Estimates, from a fitted model

# ML-estimated longitudinal acoustic velocity [km/s]
MgSnAsP: 4.8
Cr2Al0.9N0.1C: 7.4